* trigonal Ca2Y2Se5 (calcium yttrium selenide) [P-3m1]: ML-r2SCAN+rVV10 bulk modulus 37.6 GPa